# Estimates from a network trained on simulations for materials that may not exist

[ML-r²SCAN+rVV10] CuZn(110) bonded to TiC(001) (rock salt type) (remark: this method failed a lab check): separation work = 2.17 J m⁻²
[ML-HSE06 + spin-orbit coupling] CdS0.5625Te0.4375/In0.8125Al0.1875As on ZnTe(001) (remark: this method failed a lab check): barrier height for electrons going from CdS0.5625Te0.4375 to In0.8125Al0.1875As = -0.25 eV
[ML-HSE06] Th2ZrO6 (space group P-3m1): estimated electronic band gap = 5.36 eV
[ML-r2SCAN] amorphous Ta71Cu29 oxide (remark: a learned potential made the glass): ε_s = 18.5